Calculated results with some random noise added

{"formula": "diamond cubic Si", "sg": "Fd-3m", "case": "Pt on Si's site next to interstitial O", "xc": "approximate HSE06", "transition level above valence band (0/-1) [eV]": 0.68}
{"formula": "beta-Ga2O3", "sg": "C2/m", "case": "complex of Be substituting for Ga and a Mg atom occupying a Ga site", "xc": "approximate HSE06", "remark": "the host may rearrange around Be_Ga–Mg_Ga(+1)", "ε(+1/0) − E_V [eV]": 0.54}
{"formula": "wurtzite GaN", "case": "Ca atom occupying a Ga site next to substitutional P on the N sublattice", "xc": "approximate HSE06", "remark": "Ca_Ga–P_N can rearrange into a lower defect", "energy of the 0/-1 transition above the valence band top [eV]": 1.17}
{"formula": "polar orthorhombic HfO2", "case": "N substituting for O as a nearest neighbour of Y occupying one Hf site", "xc": "approximate HSE06", "transition level above valence band (+1/0) [eV]": 1.98}
{"formula": "HfZrO4", "sg": "Pc", "case": "Ga_Hf-Ta_Hf pair, an ordered alloy", "xc": "approximate HSE06", "remark": "some electrons of Ga_Hf–Ta_Hf(-4) may be the host's own; the host may rearrange around Ga_Hf–Ta_Hf(-4)", "-2/-4 level relative to the VBM [eV]": 5.3}
{"formula": "α-Al2O3", "case": "Ca in place of one Al atom paired with a Hf atom occupying an Al site", "xc": "approximate HSE06", "energy of the 0/-1 transition above the valence band top [eV]": 6.99}
{"formula": "monoclinic ZrO2", "case": "C on O's site", "xc": "approximate HSE06", "remark": "C_O(+6) may not be converged; the host may rearrange around C_O(+4)", "ε(+6/+4) referenced to the valence band edge [eV]": 2.36}
{"formula": "4H-SiC", "case": "substitutional Mg on the Si site as a nearest neighbour of substitutional Sc on the Si site", "xc": "approximate HSE06", "(0/-1) level measured from the valence band maximum [eV]": 1.02}